Predictions of a model fitted to DFT for real and hypothetical materials (not first-principles results).

triclinic As1 Ge1 K1 P2 Se2(1 1 2) surface in P-1, No. 2, from the bulk band edges by ML-r²SCAN+rVV10 → IP 5.14 eV
cubic Ga1 Ni4 Sc1 in F-43m, No. 216, neutral gallium-site vacancy, in the gallium-rich limit by ML-r²SCAN+rVV10 → E_form 2.05 eV
monoclinic Cd7 Co1 Cr22 S40 in C2, No. 5, lanthanum-for-chromium substitution, in the growth regime where the defect forms most readily by ML-r²SCAN+rVV10 with HSE06 band edges (remark: further charges may be stable) → midgap formation energy 2.25 eV
orthorhombic Co3 Ge4 Zr2(1 0 0) surface in Cmce, No. 64 by ML-r²SCAN → surface energy σ 1.68 J/m2
tetragonal B1 Ca3 N3 in P4/mmm, No. 123, neutral calcium-site vacancy, in the calcium-rich limit by ML-r²SCAN → E_form 3.34 eV
orthorhombic Cu2 Mg1 S4 Se1 in Pmn21, No. 31, selenium-on-magnesium antisite by ML-r²SCAN with HSE06 band edges (remark: further charges may be stable) → (1+/0) thermodynamic transition level above the valence band edge 0.31 eV
amorphous Y0.7Sc0.3O1.09N0.27 on GaAs by ML-r²SCAN with hybrid band edges (remark: a learned potential made the glass; this method failed a lab check) → conduction-edge offset (barrier for electrons) 1.50 eV
W(110) on Sr2TiO4(001) (K2NiF4 structure) by ML-r²SCAN+rVV10 with HSE06 band edges → Ec − EF at the interface -0.19 eV